Estimated by a model fitted to DFT

Crystal & Space group & Case & Method & Result \\
\hline
HfO2 & Pca21 & Fe on Hf's site next to W on Hf's site & ML-hybrid DFT (HSE06) & Eb for Fermi level at the host's own trapped hole's level (> 0 is attractive) -0.26 eV \\
cubic BAs & F-43m, #216 & nitrogen-for-arsenic substitution complexed with an iron-for-boron substitution & ML-hybrid DFT (HSE06) & Eb for Fe_B[1+] + N_As[0] -> (Fe_B–N_As)[1+] (> 0 is attractive) 1 eV \\